These calculated values have been blurred a little, so none is exact

According to approximate HSE06, an O$_\text{i}$-In$_\text{Si}$ pair in silicon (Si) has an acceptor level (0/-) above E$_{v}$ of 0.26 eV.
According to approximate HSE06, an Y$_\text{Zr}$-Al$_\text{Zr}$ pair in ordered Hf$_{0.5}$Zr$_{0.5}$O$_{2}$ (Pc, no. 7) (an ordered alloy) (remark: the host may rearrange around Al_Zr–Y_Zr(+1)) has a donor level (+/0) above E$_{v}$ of 0.48 eV.
At the approximate HSE06 level, a Si$_\text{Y}$-Ca$_\text{Y}$ pair in cubic yttria (Ia$\bar{3}$, no. 206) (remark: the host may rearrange around Ca_Y–Si_Y(+2)) shows a double donor level (2+/+) above E$_{v}$ of 0.01 eV.
According to approximate HSE06, a V$_\text{S}$-Nb$_\text{Mo}$ pair in 2H-molybdenum disulphide (P6$_{3}$/mmc, no. 194) has an acceptor level (0/-) below E$_{c}$ of 1.47 eV.
At the approximate HSE06 level, N on O's site next to Si on Sc's site in cubic Sc2O3 (Ia-3) shows a triple donor level (3+/2+) above E$_{v}$ of 1.86 eV.
According to approximate HSE06, a V$_\text{Hf}$-Si$_\text{Hf}$ pair in hafnon (hafnium orthosilicate) has an association energy (neutral defects, > 0 is attractive) of 1.75 eV.
At the approximate HSE06 level, Mg on Zn's site next to N on O's site in wurtzite ZnO (P63mc) (remark: the host may rearrange around Mg_Zn–N_O(+3)) shows a transition level (3+/0) below E$_{c}$ of 1.97 eV.
According to approximate HSE06, a V$_\text{N}$-Ge$_\text{Al}$ pair in aluminum nitride (AlN) has an association energy ((Ge$_\text{Al}$-V$_\text{N}$)$^{•••}$ from Ge$_\text{Al}^{•}$ + V$_\text{N}^{••}$, > 0 is attractive) of -0.79 eV.
At the approximate HSE06 level, a Ga$_\text{i}$-S$_\text{O}$ pair in monoclinic gallium(III) oxide (remark: at or just beyond a band edge in HSE06) shows a transition level (+/-) below E$_{c}$ of -0.14 eV.
According to approximate HSE06, a N$_\text{O}$-Mg$_\text{Al}$ pair in alpha-aluminum oxide (remark: Mg_Al–N_O(+4) can rearrange into a lower defect; Mg_Al–N_O(+4) may not be converged) has a transition level (4+/3+) above E$_{v}$ of 0.19 eV.
According to approximate HSE06, B on Si's site next to Mg on Si's site in beta-Si3N4 (P63/m) has a transition level (0/2-) above E$_{v}$ of 1.02 eV.
According to approximate HSE06, a Sc$_\text{Hf}$-F$_\text{O}$ pair in baddeleyite-type hafnia has an association energy ((F$_\text{O}$-Sc$_\text{Hf}$)$^{•}$ from F$_\text{O}^{•}$ + Sc$_\text{Hf}^{×}$, > 0 is attractive) of 0.47 eV.
According to approximate HSE06, Sr on Zr's site next to Y on Zr's site in monoclinic ZrO2 (P21/c) (remark: the host may rearrange around Sr_Zr–Y_Zr(-1)) has a transition level (-/3-) above E$_{v}$ of 1.44 eV.
According to approximate r2SCAN, Mo diffusing interstitially in anatase titania (4+ charge state) (remark: If the spin changes on the way, to 2 unpaired electrons, the barrier in r2SCAN could be as low as 1.45 eV; If the spin changes on the way, to 2 unpaired electrons, the barrier in HSE06 could be as low as 1.45 eV) has a 3D migration barrier of 1.68 eV.
At the approximate r2SCAN level, Zn-vacancy-assisted migration of Zn-site Be in zinc(II) selenide (ZnSe) (2- charge state) shows a 3D migration barrier of 1.78 eV.
According to approximate r2SCAN, Sb diffusing interstitially in hexagonal boron nitride (1- charge state) (remark: The lowest form's or the saddle's largest moves, in the smaller cell and then in HSE06, add up to over 0.8 Å, so HSE06's value is less sure) has a migration energy in the (0 0 1) plane of 0.09 eV.
According to approximate r2SCAN, Ti-vacancy-assisted migration of Ti-site W in titanium mononitride (TiN) has a 3D migration barrier of 4.44 eV.
At the approximate HSE06 level, In on Ga's site next to Mn on Ga's site in wurtzite GaN (P63mc) shows an association energy (Fermi energy at the conduction band edge, > 0 is attractive) of 0 eV.
At the approximate HSE06 level, the V$_\text{Ca}$ defect in α-calcium fluoride (remark: the host may rearrange around v_Ca(0)) shows an acceptor level (0/-) above E$_{v}$ of 1.24 eV.
According to approximate r2SCAN, Ar diffusing interstitially in 4H-silicon carbide (neutral charge state) (remark: At the highest saddle the closed shell isn't the lowest electronic state) has a migration energy in the (0 0 1) plane of 1.6 eV.
At the approximate HSE06 level, a Zn$_\text{In}$-F$_\text{O}$ pair in bixbyite indium(III) oxide shows an association energy (Fermi energy at the conduction band edge, > 0 is attractive) of 0.35 eV.
At the approximate HSE06 level, Mn diffusing interstitially in bulk 2H-tungsten disulphide (neutral charge state, unpaired electrons: 3) (remark: In r2SCAN, at the highest saddle, 1.0 electrons are in levels that lie above the host's conduction edge or under 0.15 eV below it, so they may be the host's, and the defect may not hold this charge there) shows a migration energy in the (0 0 1) plane of 0.03 eV.
According to approximate HSE06, a Zr$_\text{La}$-Si$_\text{La}$ pair in hexagonal lanthana (P$\bar{3}$m1, no. 164) (remark: the host may rearrange around Si_La–Zr_La(+3)) has an association energy ((Si$_\text{La}$-Zr$_\text{La}$)$^{•••}$ from Si$_\text{La}^{•}$ + Zr$_\text{La}^{•}$ + h⁺, > 0 is attractive) of 0.72 eV.
At the approximate HSE06 level, B on Ge's site next to a vacancy of Ge in diamond-cubic Ge (Fd-3m) shows a triple acceptor level (2-/3-) above E$_{v}$ of 0.79 eV.
According to approximate r2SCAN, O-vacancy-assisted migration of O-site C in magnesia (MgO) (neutral charge state, unpaired electrons: 2) (remark: If the spin changes on the way, to 0 unpaired electrons, the barrier in r2SCAN could be as low as 3.45 eV; If the spin changes on the way, to 0 unpaired electrons, the barrier in HSE06 could be as low as 3.22 eV) has a 3D migration barrier of 4.06 eV.
At the approximate HSE06 level, a Ga$_\text{Sn}$-F$_\text{O}$ pair in tetragonal stannous oxide shows an association energy (Fermi energy at the conduction band edge, > 0 is attractive) of 0.3 eV.
According to approximate HSE06, a Sn$_\text{C}$-Be$_\text{C}$ pair in cubic diamond (carbon) has an association energy ((Be$_\text{C}$-Sn$_\text{C}$)′ from Be$_\text{C}$′ + Sn$_\text{C}^{×}$, > 0 is attractive) of 2.42 eV.
At the approximate r2SCAN level, Be-vacancy-assisted migration of Be-site Ga in wurtzite beryllia (1- charge state) shows a migration energy in the (0 0 1) plane of 1.73 eV.
At the approximate HSE06 level, a Si$_\text{Ga}$-Li$_\text{Zn}$ pair in IGZO (InGaZnO$_{4}$) (P2/m, no. 10) (an ordered alloy) shows an association energy ((Li$_\text{Zn}$-Si$_\text{Ga}$)$^{×}$ from Li$_\text{Zn}$′ + Si$_\text{Ga}^{•}$, > 0 is attractive) of 0.61 eV.
At the approximate HSE06 level, a H$_\text{i}$-V$_\text{O}$ pair in copper(I) oxide (Cu$_{2}$O) (Pn$\bar{3}$m, no. 224) (remark: the atom fills the vacancy) shows an association energy ((V$_\text{O}$-H$_\text{i}$)$^{•}$ from V$_\text{O}^{×}$ + H$_\text{i}^{•}$, > 0 is attractive) of 0.59 eV.
According to approximate HSE06, Se-vacancy-assisted migration of Se-site O in bulk 2H-tungsten diselenide (neutral charge state) has a migration energy in the (0 0 1) plane of 3.84 eV.
At the approximate HSE06 level, an Al$_\text{Si}$-Al$_\text{Si}$ pair in sinoite (disilicon dinitride oxide) shows an association energy ((Al$_\text{Si}$-Al$_\text{Si}$)′ from Al$_\text{Si}$′ + Al$_\text{Si}^{×}$, > 0 is attractive) of -0.22 eV.